## Si0.8125Ge0.1875/Si0.875Ge0.125 on Ge(001)
ML-HSE06 + SOC results
estimated band gap of Si₀.₈₇₅Ge₀.₁₂₅: 0.486 eV

## Ba₂Y₂VIn₄FeAg₂ [Cm, No. 8]
ML-r²SCAN results
ε2^inter(0.75 eV): 36.8

## SrGe₂O₅ [C2/c, No. 15]
ML-r²SCAN results
ΔE(VB1–VB2): 0.087 eV

## Au₂ZrIn [P4mm, No. 99]
ML-r²SCAN results
volume-normalized absorption cross section of a small nanosphere in water (400–700 nm): 14.4 μm²/μm³

## LaYAl₂ [Fm3̄m, No. 225]
ML-r²SCAN results
position of the reflectivity dip: 508 nm

## Cu₂CdSiTeSe₃ [Cm, No. 8], Mg_{Cu}, in the growth that favours it most
ML-r2SCAN with HSE06 band edges results
remark: further charges may be stable
ΔEf(q = +1) with the Fermi energy at the VBM: 0.15 eV

## Sr₂EuP₂O₈ [R3̄m, No. 166]
ML-r²SCAN results
separation of the two highest valence bands in the VBM spin channel: 0.004 eV

## NbRhSb [P1, No. 1]
ML-r²SCAN results
highest thickness-shear piezoelectric coupling K²: 4.9 %